Q: What does ML-r²SCAN+rVV10 give for AsH8SeNO8 (P-4m2)?
A: The hole effective mass mh* is 13 m0.